VNi$_2$ [#12] by ML-r2SCAN → shear modulus 89 GPa
Y$_3$In$_2$Os$_4$ [#141] by ML-r2SCAN → shear modulus 48 GPa
Al$_4$PtAu$_4$ [#14] by ML-r2SCAN → shear modulus 42 GPa
GaTaF$_6$ [#206] by ML-r2SCAN → shear modulus 6 GPa
KGaCr$_2$O$_8$ [#12] by ML-r2SCAN → shear modulus 24 GPa
La2Er3I3Cl12 [Cmcm] by ML-r2SCAN+U+rVV10 → shear modulus 13 GPa
Zr$_3$Mo$_{23}$Si$_3$ [#160] by ML-r2SCAN → shear modulus 101 GPa
BaLiVF7 [P21/c] by ML-r2SCAN+U → shear modulus 22 GPa
MnTe$_4$As$_4$Se$_3$ [#160] by ML-r2SCAN+rVV10 → shear modulus 21 GPa
Sr$_2$CrF$_8$ [#12] by ML-r2SCAN+U+rVV10 → shear modulus 19 GPa
Mg$_4$PdPt [#38] by ML-r2SCAN → shear modulus 31 GPa
La8SiN5 [I-4] by ML-r2SCAN+rVV10 → shear modulus 38 GPa
Sc4VCuPt7Rh4 [Cmcm, No. 63] by ML-PBEsol → shear modulus 95 GPa
Bi$_8$CTe$_4$N$_3$ [#6] by ML-r2SCAN+rVV10 → shear modulus 16 GPa
Li3LaI6 [P31m] by ML-r2SCAN → shear modulus 5 GPa
Ti$_2$MnCo$_2$SiPd$_3$ [#65] by ML-LDA → shear modulus 82 GPa